Estimated by a model fitted to DFT

[ML-estimated hybrid DFT (HSE06)] ferroelectric orthorhombic HfO₂, Liᵢ-Mnᵢ pair: pairing energy (positive = bound) for Liᵢ• + Mnᵢ•••• → (Liᵢ–Mnᵢ)••••• = -0.45 eV
[ML-hybrid DFT (HSE06)] ordered Hf₀.₅Zr₀.₅O₂ in Pc, Si_Zr-Naᵢ pair, ordered mixed crystal: pairing energy (positive = bound) for neutral defects = 1.17 eV
[ML-predicted hybrid DFT (HSE06)] alpha-quartz SiO₂, Hf_Si-S_O pair: pairing energy (positive = bound) for Hf_Si× + S_O× → (Hf_Si–S_O)× = 0.08 eV
[ML-estimated hybrid DFT (HSE06)] cubic diamond (C), Mnᵢ-Naᵢ pair: pairing energy (positive = bound) for Mnᵢ× + Naᵢ• → (Mnᵢ–Naᵢ)• = 0.99 eV
[estimated hybrid DFT (HSE06)] zinc-blende ZnSe, Cl_Se-F_Se pair (remark: shallow levels aren't counted): (0/2+) charge transition level above the VBM = 1.89 eV
[surrogate hybrid DFT (HSE06)] α-Al₂O₃, As_O-Mg_Al pair (remark: shallow levels aren't counted): (3+/4+) charge transition level above the VBM = 1.05 eV
[ML-estimated hybrid DFT (HSE06)] beta-Si₃N₄ in P6₃/m, Ge_Si-P_Si pair: pairing energy (positive = bound) for Ge_Si× + P_Si• → (Ge_Si–P_Si)• = 0.05 eV
[surrogate hybrid DFT (HSE06)] anatase (TiO₂), As_Ti-Hᵢ pair: pairing energy (positive = bound) for As_Ti• + Hᵢ• → (As_Ti–Hᵢ)•• = 0.1 eV
[estimated hybrid DFT (HSE06)] rhombohedral LaAlO₃ in R3̄c, Zn_La-Hᵢ pair: pairing energy (positive = bound) for Fermi level at the valence band maximum = 0.69 eV
[ML-estimated hybrid DFT (HSE06)] wurtzite GaN in P6₃mc, Ta_Ga-Cuᵢ pair: pairing energy (positive = bound) for Ta_Ga•• + Cuᵢ• → (Ta_Ga–Cuᵢ)••• = -0.63 eV
[ML-estimated hybrid DFT (HSE06)] zinc-blende GaAs, O_As-Oᵢ pair: pairing energy (positive = bound) for Fermi level at the conduction band minimum = 0.91 eV
[surrogate hybrid DFT (HSE06)] cubic Y2O3 in Ia-3, interstitial Fe next to interstitial vanadium (V, which isn't a vacancy): pairing energy (positive = bound) for Feᵢ• + vanadiumᵢ• → (Feᵢ–vanadiumᵢ)•• = 0.1 eV
[surrogate hybrid DFT (HSE06)] zinc-blende CdTe in F-43m, As on Te's site next to Re on Cd's site: pairing energy (positive = bound) for As_Te′ + Re_Cd• → (As_Te–Re_Cd)× = 0.57 eV
[ML-estimated hybrid DFT (HSE06)] baddeleyite (ZrO₂), As_Zr-Y_Zr pair: pairing energy (positive = bound) for As_Zr′ + Y_Zr′ → (As_Zr–Y_Zr)′′ = 0.01 eV
[ML-predicted hybrid DFT (HSE06)] 2H-MoS₂ in P6₃/mmc, Ag_Mo-C_S pair: pairing energy (positive = bound) for Fermi level at the conduction band minimum = -0.12 eV
[estimated DFT (r2SCAN)] zinc-blende GaP, V_P-mediated As_P diffusion, -1 charge state: migration barrier = 2.75 eV